Crystal; Theory; Remark; Rigid work of separation [J/m²]
Ti₃Zr/amorphous hafnium oxide stack, with 7 O/nm² at the interface; ML-r²SCAN; a learned potential made the glass; 3.41
crystalline Mo₃HfC₄/amorphous hafnium oxide stack; ML-r²SCAN; a learned potential made the glass; 1.71
Ru3Sr on amorphous Al2O3; ML-r²SCAN; a learned potential made the glass; 1.83
W₃Ta/amorphous hafnium oxide stack, with 7 O/nm² at the interface; ML-r²SCAN; a learned potential made the glass; 3.11